Rough figures, taken from calculations and perturbed at random

beta-Si3N4, nearest-neighbour configuration of the Ge-on-Si substitution and a single Mg atom replacing Si
functional: approximate HSE06
remark: the host may rearrange around Ge_Si–Mg_Si(+1)
transition level below conduction band (+1/0): 6.17 eV

alpha-quartz SiO2 (P3221), extra Li atom between lattice sites in the first coordination shell of Mg occupying one Si site
functional: approximate HSE06
remark: the host may rearrange around Mg_Si–Li_i(+2)
transition level below conduction band (+2/+1): 7.39 eV

α-quartz GeO2, Al occupying one Ge site and the Si-on-Ge substitution on neighbouring sites
functional: approximate HSE06
charge transition level (0/-1) below the conduction band minimum: 3.98 eV

HfO2 (Pca21), C_O-Y_Hf pair
functional: approximate HSE06
distance of the +1/0 level below the conduction band: 3.11 eV

wurtzite BeO, F on O's site next to interstitial H
functional: approximate HSE06
ε(0/-2) measured down from the conduction band edge: 0.96 eV

bulk 2H-MoS2, Se-on-S substitution and Cl at a site normally held by S side by side
functional: approximate HSE06
remark: Cl_S–Se_S(0) has its parts in two layers
transition level below conduction band (+1/0): 0.68 eV

rutile SnO2, Zn replacing a Sn atom paired with a H atom at an interstitial site
functional: approximate HSE06
remark: the host may rearrange around Zn_Sn–H_i(+1)
CBM-referenced depth of ε(+1/0): 2.14 eV

silicon, Pt on Si's site
functional: approximate HSE06
ε(+2/+1) measured down from the conduction band edge: 1.26 eV

4H-silicon carbide, complex of an interstitial hydrogen atom and vanadium at the silicon position
functional: approximate HSE06
transition level below conduction band (0/-1): 1.12 eV

α-Al2O3, Sn on the Al site
functional: approximate HSE06
CBM-referenced depth of ε(+1/-1): 2.74 eV

wurtzite ZnO (P63mc), nearest-neighbor pair of a S_O substitution and lithium in place of one zinc atom
functional: approximate HSE06
remark: Li_Zn–S_O(+3) has rearranged away from the named sites; Li_Zn–S_O(+3) may not be converged
+3/+1 thermodynamic level below the CBM: 1.95 eV

bixbyite Y2O3, Si_Y substitution beside Ge replacing an Y atom
functional: approximate HSE06
energy of the +2/0 transition below the conduction band bottom: 2.43 eV

beta-Ga2O3 (C2/m), Li_Ga-S_O pair
functional: approximate HSE06
transition level below conduction band (0/-2): 1.31 eV

B1 MgO, F on O's site next to N on O's site
functional: approximate HSE06
transition level below conduction band (+2/+1): 6.33 eV